# A fitted model's guesses for real and hypothetical materials

We ran ML-r²SCAN+rVV10 on Si2TeBr6N4O2 in P4/mmm and found that its estimated band gap is 1.35 eV. We ran ML-HSE06 on a learned potential's paths on O vacancy migration in BaO in Fm-3m (ion charge: -2, path: the easiest) and found that its migration barrier is 0.78 eV. When BiSCl in Pnma is calculated with ML-r²SCAN and r²SCAN+rVV10, the static dielectric constant is 38.9. We ran ML-DFT-r2SCAN on Ca2Ag2InV3O12 in Cc and found that its electronic permittivity is 4.21.